Formula; Symmetry; System; Theory; Remark; Result
In₂Se₃(101̄0)/CuInS₂(110) heterojunction; -; -; ML-r2SCAN+rVV10 with HSE06 band edges; -; valence band offset E_v(In₂Se₃) − E_v(CuInS₂) -0.5 eV
BaF₃₅Mg₉ORb₁₇; I4mm; (001) surface, from the bulk band edges; ML-r2SCAN+rVV10; -; valence band maximum below the vacuum level 3.5 eV
Cs2GeSe2S; C2/m; -; ML-r2SCAN+rVV10; -; m_h* 2.7 m₀
GeNa₂S₄Zn; F4̄3m; -; ML-r2SCAN meta-GGA; -; estimated bandgap 2.2 eV
La₃Sn₇ on a 6H-SiC(0001) substrate; -; -; ML-r2SCAN meta-GGA; -; specific interfacial energy 1.5 J m⁻²
MnNi₄O₈; I4/m; neutral missing O atom, O-rich limit; ML-r2SCAN meta-GGA; -; formation enthalpy 2.2 eV
BaGeO₉Si₃; P6̄c2; Baᵢ diffusion, ion charge: 2, path: the easiest; ML-HSE06 on a learned potential's paths; -; migration barrier E_m 3.0 eV
ordered ZnSe₀.₂₅S₀.₇₅; R3m; P at the S position, under the most favorable growth conditions for the defect; ML-r2SCAN with HSE06 band edges; further charges may be stable; E_form (E_F at midgap) 0.3 eV
BiClS₂Zn; P2₁/m; -; ML-r2SCAN meta-GGA; -; high-frequency dielectric constant ε_∞ (r2SCAN) 6.4
Al₃Ru₂Si₃; P2₁/c; (101̄) surface; ML-r2SCAN meta-GGA; -; E_vac − E_F 4.4 eV
C11H11NO2; P21; -; ML-r2SCAN meta-GGA; -; effective mass of electrons 6 m₀
Bi3Ir on amorphous Al2O3; -; -; ML-r2SCAN meta-GGA; a learned potential made the glass; unrelaxed interfacial separation energy per unit area 0.2 J m⁻²
MnPt₃; Pm3̄m; neutral missing Pt atom, Pt-rich limit; ML-r2SCAN meta-GGA; -; formation enthalpy 1.8 eV
As₂₈Se₇₂ glass (at.%); -; -; ML-r2SCAN+D3; a learned potential made the glass; estimated energy gap excluding band tails 1.6 eV
Ge₂Ir₄Sn₂Y₃; Immm; -; ML-r2SCAN meta-GGA; -; estimated bandgap 0.0 eV
C₂TaU; I4₁/amd; -; ML-PBEsol + SOC; -; room-temperature resistivity 39 μΩ cm